Approximate values: calculated results with some random noise added.

Question: For Pt migration by the interstitial mechanism in HfZrO4 (Pc, ordered ferroelectric, charge +2), what is the upper-bound migration barrier for 2D percolation within the (0 1 0) plane in approximate r2SCAN? Answer: about 2.5 eV.
For a system consisting of In_Ge or In_Si at the Si0.5Ge0.5/Si(111) interface (impurity sheet density 1.95×10¹⁴ cm⁻²) (remark: the alloy is an ordered stand-in), the approximate r2SCAN segregation energy relative to bulk silicon is about -0.26 eV.
For the ε(-1/-2) − E_v for the aluminum-aluminum pair (Al_{C}–Al_{C}) in cubic diamond (C), the approximate HSE06 value is 4.29 eV.
Density functional theory with approximate r2SCAN puts the E(Ge site, 2nd atomic layer of Ge) − E(main interface site) for Pb_Ge or Pb_Si at the Ge/Si(111) interface (impurity sheet density 1.95×10¹⁴ cm⁻²) at 0.06 eV.
Our approximate r²SCAN (VASP, relaxed) estimate of the dopant segregation energy referenced to the bulk for C substituting for Si in atomic layer 1 of the interface between amorphous Zr0.50Si0.50 and Si (site 3, coordinated by 2 Zr and 4 Si, sample 3) is about 0.19 eV.
Property: lowest calculated energy vs. the NN pair (charge +1, separation 4.52 Å); system: the gallium-sulfur pair (Ga_{Si}–S_{Si}) in diamond cubic Si; approximate r2SCAN value: 0.9 eV.
The value we adopt for the approximate HSE06 metastable E_c − ε(+2/+1) of Ga on Mg's site next to interstitial H in MgO (Fm-3m) is about 2.0 eV.
